Calculated results with some random noise added

formula  space group  system  theory  remark  result
HfO2  Pca21  F on O's site next to Sr on Hf's site  approximate HSE  -  binding energy (energy released on pairing) for F_O⁺¹ + Sr_Hf⁻² → (F_O–Sr_Hf)⁻¹ 1.03 eV
ordered Hf0.5Zr0.5O2  Pc, no. 7  pair made of a substitutional La impurity at the Zr site and a substitutional Sc impurity at the Hf site (La_Zr–Sc_Hf), alloy with ordered site occupancy  approximate HSE  the host may rearrange around La_Zr–Sc_Hf(+2); the host may rearrange around La_Zr(+1); the host may rearrange around Sc_Hf(+1)  binding energy (energy released on pairing) for La_Zr⁺¹ + Sc_Hf⁺¹ → (La_Zr–Sc_Hf)⁺² 0.48 eV
zinc-blende Si0.5Ge0.5  F-43m, no. 216  pair made of a substitutional Ga impurity at the Si site and O at an interstitial site (Ga_Si–O_i), alloy with ordered site occupancy  approximate HSE  -  binding energy (energy released on pairing) for Ga_Si⁻¹ + O_i⁰ → (Ga_Si–O_i)⁻¹ 0.26 eV
hexagonal La2O3  P-3m1  Sr on La's site next to Zr on La's site  approximate HSE  the host may rearrange around Sr_La–Zr_La(-1); a level of Zr_La(0) may be missing  binding energy (energy released on pairing) for Sr_La⁻¹ + Zr_La⁰ → (Sr_La–Zr_La)⁻¹ 0.53 eV
HfSiO4 (hafnium(IV) silicate)  I4_1/amd, no. 141  pair made of a substitutional Y impurity at the Hf site and an O-site vacancy (Y_Hf–V_O)  approximate HSE  -  binding energy (energy released on pairing) for neutral defects 3.16 eV
B3 aluminium arsenide  -  pair made of a substitutional O impurity at the As site and an As-site vacancy (O_As–V_As)  approximate HSE  the host may rearrange around O_As–v_As(0); the host may rearrange around O_As–v_As(-1); O_As–v_As can rearrange into a lower defect  trap level E_t − E_v (-1/0) 1.92 eV
BN  F-43m  Si on B's site next to a vacancy of B  approximate HSE  v_B(-3) may not be converged  binding energy (energy released on pairing) for Si_B⁺¹ + V_B⁻³ → (Si_B–V_B)⁻² 2.72 eV
4H-carborundum  -  pair made of a substitutional Ge impurity at the Si site and a Si-site vacancy (Ge_Si–V_Si)  approximate HSE  Ge_Si–v_Si can rearrange into a lower defect; v_Si can rearrange into a lower defect  binding energy (energy released on pairing) for Ge_Si⁰ + V_Si⁻² → (Ge_Si–V_Si)⁻² -0.18 eV
baddeleyite (zirconium oxide)  -  pair made of a substitutional Al impurity at the Zr site and a substitutional Cl impurity at the O site (Al_Zr–Cl_O)  approximate HSE  -  binding energy (energy released on pairing) for Al_Zr⁻¹ + Cl_O⁰ → (Al_Zr–Cl_O)⁻¹ 1.89 eV
InP (indium monophosphide)  F-43m, no. 216  In-vacancy-assisted migration of In-site Fe, zinc-blende, -3 charge state, unpaired electrons: 5  approximate HSE  -  migration energy (E_m) for three-dimensional transport 1.77 eV
CdTe (cadmium(II) telluride)  F-43m, no. 216  P interstitial migration, zinc-blende, +1 charge state  approximate HSE  At the highest saddle the closed shell isn't the lowest electronic state  migration energy (E_m) for three-dimensional transport 0.43 eV
diamond-cubic germanium  Fd-3m, no. 227  pair made of a substitutional Si impurity and O at an interstitial site (Si_Ge–O_i)  approximate HSE  -  binding energy (energy released on pairing) for Si_Ge⁰ + O_i⁰ → (Si_Ge–O_i)⁰ 1.02 eV
In2O3 (indium sesquioxide)  Ia-3, no. 206  In-vacancy-assisted migration of In-site Y, bixbyite, -3 charge state  approximate r²SCAN  -  migration energy (E_m) for three-dimensional transport 2.45 eV
zinc-blende GaAs  F-43m  As on Ga's site next to S on As's site  approximate HSE  -  binding energy (energy released on pairing) for neutral defects 0.82 eV
α-Al2O3  R-3c  C on Al's site next to Ca on Al's site  approximate HSE  -  binding energy (energy released on pairing) for C_Al⁺² + Ca_Al⁺¹ → (C_Al–Ca_Al)⁺³ 0.64 eV
rhombohedral lanthanum aluminum oxide  R-3c, no. 167  pair made of an Al-site vacancy and H at an interstitial site (V_Al–H_i)  approximate HSE  -  binding energy (energy released on pairing) for E_F at midgap 2.21 eV
CuAu-type In0.5Ga0.5As  -  pair made of a substitutional Be impurity at the Ga site and H at an interstitial site (Be_Ga–H_i), alloy with ordered site occupancy  approximate HSE  -  binding energy (energy released on pairing) for Be_Ga⁻¹ + H_i⁺¹ → (Be_Ga–H_i)⁰ 0.89 eV
α-quartz silicon(IV) oxide  P3_221, no. 154  pair made of a substitutional B impurity at the Si site and an O-site vacancy (B_Si–V_O)  approximate HSE  -  trap level E_t − E_v (0/+1) 4.5 eV
wurtzite gallium mononitride  P6_3mc, no. 186  pair made of a substitutional Be impurity at the Ga site and a Ga-site vacancy (Be_Ga–V_Ga)  approximate HSE  Be_Ga–v_Ga(0) can rearrange into a lower defect; Be_Ga–v_Ga can rearrange into a lower defect  trap level E_t − E_v (-1/0) 1.32 eV
zinc-blende gallium monophosphide  -  pair made of a substitutional Mg impurity at the Ga site and a Ga-site vacancy (Mg_Ga–V_Ga)  approximate HSE  Mg_Ga–v_Ga(0) can rearrange into a lower defect; Mg_Ga–v_Ga(-1) can rearrange into a lower defect; Mg_Ga–v_Ga can rearrange into a lower defect  trap depth E_c − E_t (-1/0) 1.32 eV
InGaZnO4  P2/m  Hf on In's site next to a vacancy of O, an ordered alloy  approximate HSE  -  binding energy (energy released on pairing) for Hf_In⁺¹ + V_O⁰ → (Hf_In–V_O)⁺¹ -0.2 eV
2H-MoS2  P63/mmc  F on S's site next to Se on S's site  approximate HSE  F_S–Se_S(-1) has its parts in two layers  binding energy (energy released on pairing) for E_F at the CBM 0.12 eV
zincite (zinc monoxide)  -  pair made of a substitutional In impurity at the Zn site and a Zn-site vacancy (In_Zn–V_Zn)  approximate HSE  -  binding energy (energy released on pairing) for In_Zn⁺¹ + V_Zn⁰ → (In_Zn–V_Zn)⁺¹ 0.9 eV
wurtzite aluminium nitride  P6_3mc, no. 186  pair made of a substitutional Be impurity at the Al site and a substitutional C impurity at the N site (Be_Al–C_N)  approximate HSE  Be_Al–C_N(+4) may not be converged  trap level E_t − E_v (0/+4) 1.49 eV
beta-gallia  C2/m, no. 12  pair made of a substitutional In impurity at the Ga site and a substitutional Ti impurity at the Ga site (In_Ga–Ti_Ga)  approximate HSE  -  trap level E_t − E_v (0/+1) 4.03 eV
ZnSe  F-43m  Si migration by the interstitial mechanism, zinc-blende, charge +2  approximate HSE  -  migration energy (E_m) for three-dimensional transport 0.69 eV
diamond cubic elemental silicon  -  pair made of a substitutional Ge impurity and a substitutional Te impurity (Ge_Si–Te_Si)  approximate HSE  -  trap level E_t − E_v (0/+1) 1.23 eV
WS2 (tungsten(IV) sulfide)  P6_3/mmc, no. 194  Cl interstitial migration, bulk 2H, -1 charge state  approximate r²SCAN  r2SCAN's barrier changed by -0.32 eV from the smaller supercell to the larger, so it may not be converged in the cell's size  2D migration barrier in the (0 0 1) plane 1.24 eV
ZrN  Fm-3m  Zn migration by the vacancy mechanism, rock-salt, on Zr's site, paired with a vacancy of Zr  approximate r²SCAN  The lowest form has the vacancy as far from the guest as the definition allows, so they may repel, and be kept together only by the definition  migration energy (E_m) for three-dimensional transport 3.58 eV
YOF (yttrium oxide fluoride)  R-3m, no. 166  H interstitial migration, rhombohedral, -1 charge state  approximate HSE  -  migration energy (E_m) for three-dimensional transport 1.48 eV
C  Fd-3m  S migration by the vacancy mechanism, diamond-cubic, on C's site, paired with a vacancy of C, charge 0  approximate r²SCAN  The program warned of excitonic_instability at the lowest form or on the highest hop, so an electronic state may not be the lowest  migration energy (E_m) for three-dimensional transport 8.41 eV
zircon-type ZrSiO4  -  oxygen–silicon divacancy (V_O–V_Si)  approximate HSE  the host may rearrange around v_O–v_Si(+1); v_O–v_Si can rearrange into a lower defect  trap level E_t − E_v (-2/+1) 2.16 eV